Estimated by a model fitted to DFT

## quartz-type germanium(IV) oxide, interstitial H neighboring a B-on-Ge substitution
ML-predicted hybrid DFT (HSE06) results
binding energy (Fermi level in the middle of the gap, > 0 is attractive): 1.65 eV

## 4H-carborundum in P63mc, Se-on-C substitution neighboring a S-on-Si substitution
ML-hybrid DFT (HSE06) results
binding energy (neutral defects, > 0 is attractive): 1.68 eV

## fluorite-type calcium difluoride, Ca-vacancy-assisted migration of Ca-site Zr, q=-2
estimated hybrid DFT (HSE06) results
migration barrier: 2.33 eV

## alpha-quartz silicon(IV) oxide, interstitial N neighboring a Ge-on-Si substitution
estimated hybrid DFT (HSE06) results
binding energy (Fermi level in the middle of the gap, > 0 is attractive): 0.27 eV

## α-aluminum(III) oxide in R-3c, interstitial C neighboring a Be-on-Al substitution
surrogate hybrid DFT (HSE06) results
remark: shallow levels aren't counted
(3+/+) CTL above the VBM: 2.73 eV

## β-trisilicon tetranitride, interstitial Zn (Zn_i) diffusion, q=0
ML-estimated DFT (r2SCAN) results
migration barrier: 0.1 eV

## diamond cubic Si in Fd-3m, Ag on Si's site next to interstitial Mn
ML-estimated hybrid DFT (HSE06) results
remark: shallow levels aren't counted
(2+/+) CTL above the VBM: 0.09 eV

## zinc-blende Si0.5Ge0.5, Sn-on-Ge substitution neighboring a Pd-on-Si substitution, ordered alloy phase
ML-predicted hybrid DFT (HSE06) results
binding energy (neutral defects, > 0 is attractive): 0.25 eV

## wurtzite GaN in P63mc, C on Ga's site next to La on Ga's site
ML-estimated hybrid DFT (HSE06) results
binding energy ((C_Ga-La_Ga)•• formed from C_Ga• + La_Ga•, > 0 is attractive): 1.03 eV

## wurtzite beryllium monoxide, interstitial Cr (Cr_i) diffusion, q=0
ML-hybrid DFT (HSE06) results
migration barrier: 1.07 eV

## C in Fd-3m, Ru migration by the interstitial mechanism, diamond-cubic, charge +2
ML-predicted DFT (r2SCAN) results
migration barrier: 3.74 eV

## bcc columbium, Nb-vacancy-assisted migration of Nb-site B
ML-DFT (r2SCAN) results
migration barrier: 1.11 eV

## zincite (zinc monoxide), S-on-O substitution neighboring a C-on-O substitution
ML-predicted hybrid DFT (HSE06) results
remark: shallow levels aren't counted
(0/-) CTL above the VBM: 2.23 eV

## polar orthorhombic hafnium(IV) oxide in Pca21, interstitial K neighboring interstitial Cu
estimated hybrid DFT (HSE06) results
binding energy (Fermi level in the middle of the gap, > 0 is attractive): 0.02 eV

## Si2N2O in Cmc21, vacancy of O next to interstitial H
ML-predicted hybrid DFT (HSE06) results
remark: shallow levels aren't counted
(3+/+) CTL above the VBM: 0.13 eV

## cubic Y2O3 in Ia-3, Be on Y's site next to interstitial H
ML-estimated hybrid DFT (HSE06) results
binding energy (Fermi level in the middle of the gap, > 0 is attractive): 1.19 eV

## rock-salt titanium(IV) carbide, Ti-vacancy-assisted migration of Ti-site Ru
ML-DFT (r2SCAN) results
migration barrier: 4.96 eV

## cuprite red copper oxide, interstitial Cr (Cr_i) diffusion, q=+1
ML-predicted DFT (r2SCAN) results
migration barrier: 0.46 eV

## cubic aluminium arsenide, Na-on-Al substitution neighboring an Ag-on-Al substitution
ML-hybrid DFT (HSE06) results
remark: shallow levels aren't counted
(3-/4-) CTL above the VBM: 1.93 eV

## wurtzite AlN in P63mc, Fe on Al's site next to Zn on Al's site
surrogate hybrid DFT (HSE06) results
binding energy ((Fe_Al-Zn_Al)• formed from Fe_Al• + Zn_Al×, > 0 is attractive): 0.16 eV

## 2H-tungsten(IV) selenide, interstitial C neighboring a S-on-Se substitution
ML-hybrid DFT (HSE06) results
binding energy ((S_Se-C_i)× formed from S_Se× + C_i×, > 0 is attractive): 0.42 eV

## 2H-moly disulfide, Sc-on-Mo substitution neighboring a F-on-S substitution
ML-hybrid DFT (HSE06) results
binding energy ((F_S-Sc_Mo)′ formed from F_S× + Sc_Mo′, > 0 is attractive): 1.66 eV

## tetragonal rutile tin(IV) oxide, interstitial N neighboring a B-on-Sn substitution
ML-hybrid DFT (HSE06) results
remark: shallow levels aren't counted
(2+/+) CTL above the VBM: 1.11 eV

## m-zirconium(IV) oxide, Cl-on-O substitution neighboring a Ba-on-Zr substitution
ML-estimated hybrid DFT (HSE06) results
binding energy (Fermi level in the middle of the gap, > 0 is attractive): 1.1 eV

## hcp elemental ruthenium, Ru-vacancy-assisted migration of Ru-site S
surrogate DFT (r2SCAN) results
migration barrier: 1.72 eV

## beta-Ga2O3 in C2/m, Zr on Ga's site next to interstitial C
ML-predicted hybrid DFT (HSE06) results
remark: shallow levels aren't counted
(3+/2+) CTL above the VBM: 1.96 eV

## zinc-blende gallium monophosphide, interstitial vanadium diffusion, q=+2
estimated DFT (r2SCAN) results
migration barrier: 1.51 eV

## CuAu-I ordered In0.5Ga0.5As in P-4m2, Si-on-Ga substitution neighboring an Ag-on-In substitution, ordered alloy phase
surrogate hybrid DFT (HSE06) results
remark: shallow levels aren't counted
(0/-) CTL below the CBM: 0.44 eV

## gallium(III) antimonide-I, interstitial Na neighboring a Be-on-Ga substitution
ML-predicted hybrid DFT (HSE06) results
binding energy (neutral defects, > 0 is attractive): 1.01 eV

## hexagonal lanthanum sesquioxide, interstitial Ag (Ag_i) diffusion, q=0
ML-predicted DFT (r2SCAN) results
migration barrier: 0.77 eV

## diamond-cubic germanium, interstitial Li neighboring interstitial H
ML-predicted hybrid DFT (HSE06) results
binding energy (Fermi level in the middle of the gap, > 0 is attractive): 0.77 eV

## MgO in Fm-3m, B on Mg's site next to La on Mg's site
ML-hybrid DFT (HSE06) results
binding energy ((B_Mg-La_Mg)′′′ formed from B_Mg′′ + La_Mg• + 2 e⁻, > 0 is attractive): 1.91 eV